Compound; Theory; Remark; Separation energy per unit area [J/m^2]
bilayer Ta5P2Te4; ML-r2SCAN+rVV10; this method failed a lab check; 0.384
bilayer Nb3SBr7; ML-r2SCAN+rVV10; this method failed a lab check; 0.248
BL FeAsS₃; ML-r2SCAN+rVV10; this method failed a lab check; 0.290
BL GaSnTe; ML-r2SCAN+rVV10; this method failed a lab check; 0.243
bilayer InSb2Te4Cl; ML-r2SCAN+rVV10; this method failed a lab check; 0.304
BL Nb₂PtS₆; ML-r2SCAN+rVV10; this method failed a lab check; 0.352
BL TiNbSe₄; ML-r2SCAN+rVV10; this method failed a lab check; 0.356
BL PdCl₂; ML-r2SCAN+rVV10; this method failed a lab check; 0.258